Estimates, from a fitted model

# ML-estimated elastic constant C33 [GPa]; ML-estimated bulk modulus [GPa]
Cr5B2Si = 370, 220
Mo5P2Si = 390, 253
Al2K2Se6Sn = 38, 18.0
Ba2C3Mn5O15 = 130, 81
Zr0.5Ta0.5 = 190, 128
Rb3NaW2O8 = 60, 31.0
BaH2O5Si3Sr9 = 80, 49.1
AsTe6 = 55, 24.1
La6MoO12 = 220, 120
NdTlSe2 = 68, 38.8
TiTeS3 (R-3c) = 70, 38.7
Ca6MnO8 = 240, 123
N2Nb = 673, 337
CrO2Zn = 290, 142
Cs2Cd3I8 = 20, 11.0
Mn5B3 = 340, 214
Te0.8S0.2 = 68, 19.8
Tm0.5Hf0.5 = 110, 67
GeOSe (No. 129) = 45, 23.3
LaCo0.4Fe0.6O3 (No. 167) = 280, 151
B2Co2HoN = 350, 211
AlN0.99O0.01 = 380, 212
Mg0.0605Zn0.0025Zr0.063In0.874N = 220, 134
Ba2GeO4 (No. 148) = 130, 75